Surrogate-model predictions

With ML-estimated r2SCAN+rVV10, we obtain for Fm-3m LuN(100) on I4/mmm Sr4As2O(001) a work of separation (WoS) of 0.6 J m-2. Calculations on a cubic titanium carbide (100)/WC-type molybdenum phosphide (10-10) junction with ML-estimated r2SCAN+rVV10 yield a work of separation (WoS) of 1.6 J m-2. Calculations on a marcasite-type nickel diantimonide (010)/ferroelectric orthorhombic zirconia (210) junction with ML-estimated r2SCAN+rVV10 (remark: this method failed a lab check: work of separation) yield a work of separation (WoS) of 0.6 J m-2. With ML-estimated r2SCAN+rVV10, we obtain for a hexagonal cobalt (0001)/orthorhombic platinum digermanide (101) junction a work of separation (WoS) of 2.9 J m-2. Calculations on a tetragonal Ti5Se4 (100)/fcc platinum (111) junction with ML-estimated r2SCAN+rVV10 yield a work of separation (WoS) of 2.5 J m-2. With ML-estimated r2SCAN+rVV10, we obtain for Pm-3m TiIr3(111) on P42/mnm MoO2(100) a work of separation (WoS) of 2.7 J m-2. Calculations on a cubic TiRu (110)/tetragonal InGaSb2 (001) [zincblende (100)] junction with ML-estimated r2SCAN+rVV10 (remark: this method failed a lab check: work of separation) yield a work of separation (WoS) of 2.4 J m-2. Calculations on a rutile ruthenium dioxide (100)/tetragonal tin (101) junction with ML-estimated r2SCAN+rVV10 yield a work of separation (WoS) of 1.7 J m-2. Calculations on a cubic Pd16S7 (110)/cubic TiRu (100) junction with ML-estimated r2SCAN+rVV10 yield a work of separation (WoS) of 4.6 J m-2. With ML-estimated r2SCAN+rVV10, we obtain for a hexagonal samarium (0001)/monoclinic scandium disilicate (010) junction (remark: this method failed a lab check: work of separation) a work of separation (WoS) of 1.6 J m-2. Calculations on a monoclinic hafnium oxide (10-1)/rhombohedral thorium(IV) nitride (0001) junction with ML-estimated r2SCAN+rVV10 yield a work of separation (WoS) of 2 J m-2. Calculations on a tetragonal silver gallium sulfide (110)/cubic sodium chloride (100) junction with ML-estimated r2SCAN+rVV10 yield a work of separation (WoS) of 0.3 J m-2. Calculations on a tetragonal dinickel boride (101)/hexagonal NdGa2 (10-11) junction with ML-estimated r2SCAN+rVV10 yield a work of separation (WoS) of 3.3 J m-2. With ML-estimated r2SCAN+rVV10, we obtain for lithium (110)/B-terminated zirconium diboride (0001) (aluminium diboride type) (remark: this method has passed no lab check, and failed one on pairs that react) an interfacial cleavage energy of 4.4 J m-2. Calculations on a cubic Sc3InN (100)/L10 NbIr (101) junction with ML-estimated r2SCAN+rVV10 yield a work of separation (WoS) of 3.3 J m-2. Calculations on Pm-3n Nb3Te(111) on Fm-3m AcH2(111) with ML-estimated r2SCAN+rVV10 yield a work of separation (WoS) of 2.3 J m-2.